# Properties predicted by machine learning for real and hypothetical materials

According to ML-r²SCAN with HSE06's shift, melt-quenched amorphous hafnium scandium silicon oxide (Sc/(Hf+Sc+Si) = 0.31, Si/(Hf+Sc+Si) = 0.1) (remark: a learned potential made the glass; this method failed a lab check) has a predicted optical band gap E_g from the Tauc plot of 5.55 eV.
According to ML-RPBE, a (110)-oriented orthorhombic Cr3Co3IrRh surface [Pmm2] has a hydrogen adsorption energy calculated with the RPBE functional of -0.57 eV.
According to ML-r²SCAN+rVV10, rhombohedral Sr2BiCl [R-3m] (temperature: 300) has an isotopically pure average lattice thermal conductivity at room temperature (r2SCAN, BTE) of 0.98 W/m-K.
At the ML-r²SCAN with HSE06 band edges level, HfC on an AlP (001) substrate (remark: this method failed a lab check) shows an E_c − E_F at the interface of 0.42 eV.
According to ML-r²SCAN+D3, amorphous Ge19Ga4Se77 (remark: a learned potential made the glass) has a formation energy per atom (ΔE_f) of -0.13 eV atom⁻¹.
According to ML-DFT-r2SCAN, Hf2Co3Si4 [Cmce] has an E_f of -0.66 eV atom⁻¹.
At the ML-DFT-r2SCAN level, monoclinic Al3RhSe4O2 [P21/m] shows a modulus of rigidity of 26.2 GPa.
According to ML-r²SCAN+rVV10 with HSE06 band edges, single-layer MoSSe (S side down)/Ti2CCl2 (remark: this method failed a lab check) has an E_c − E_F at the interface of 0.38 eV.
According to ML-DFT-r2SCAN, Sc4TiSiC2 [P63/mmc] has a bulk modulus K of 107 GPa.
At the ML-DFT-r2SCAN level, the (01-12) surface of Lu6Zr21C26 [R-3m] shows an E_vac − E_F of 3.98 eV.
According to ML-DFT-r2SCAN, the (001) surface of HfYO2 [I41/amd] has a surface energy of 1.05 J m⁻².
According to ML-r²SCAN with HSE06's shift, melt-quenched amorphous silicon boron lead oxide (B/(Si+B+Pb) = 0.21, Pb/(Si+B+Pb) = 0.13) (remark: a learned potential made the glass; this method failed a lab check) has a predicted optical band gap E_g from the Tauc plot of 5.44 eV.
At the ML-DFT-r2SCAN level, amorphous B55Co45 oxide (remark: a learned potential made the glass) shows a dielectric constant κ (static) of 7.5.
According to an ML model of the study of a defect (r²SCAN, against HSE06's band edges), interstitial Pd (Pd_{i}) in tetragonal Ag6SiO4(SO4) [I41/amd] (remark: further charges may be stable) has a mid-gap defect formation energy in the most favourable chemical-potential limit of 2.76 eV.
At the ML-r²SCAN with hybrid band edges level, a film of amorphous B0.9Y0.1O0.91N0.39 on Si (remark: a learned potential made the glass; this method failed a lab check) shows a CBM of B0.9Y0.1O0.91N0.39 relative to Si of 3.02 eV.
At the ML-r²SCAN+rVV10 level, CuPdTe3 [P4/nmm] shows a predicted E_gap of 0.00 eV.
According to ML-DFT-r2SCAN, melt-quenched amorphous titanium yttrium oxide (Y/(Ti+Y) = 0.34) (remark: a learned potential made the glass) has a dielectric constant κ (static) of 26.1.
According to ML-r²SCAN+rVV10, F-43m InSb(100) on P4/nmm CeOS(001) (remark: this method failed a lab check) has a W_sep of 0.56 J m⁻².
At the ML-HSE06 + SOC level, In0.9375Ga0.0625P/In0.5Al0.125Ga0.375As on InP(001) (remark: this method failed a lab check) shows a CBM of In0.5Al0.125Ga0.375As relative to In0.9375Ga0.0625P of -0.18 eV.
According to ML-r²SCAN with HSE06 band edges, MoRh3 on a GaN (000-1) substrate (remark: this method failed a lab check) has an E_c − E_F at the interface of 1.35 eV.
At the ML-r²SCAN+rVV10 level, amorphous Si76La24 oxynitride with 15% N (remark: a learned potential made the glass) shows a formation energy per atom (E_form) of -2.86 eV atom⁻¹.
According to ML-r²SCAN+rVV10, monoclinic Hf2Zr4In3N3 [C2/c] has a bulk modulus K of 148 GPa.
At the ML-DFT-r2SCAN level, Rb2AuPO4 [Cc] shows an electron effective mass of 1.00 m_0.
At the ML-DFT-r2SCAN level, the Pt–Ti antisite pair in orthorhombic Zr2Ti3Ir9Pt6 [Cmmm] (charge: 0) shows an energy cost of swapping two nearby atoms of 1.45 eV.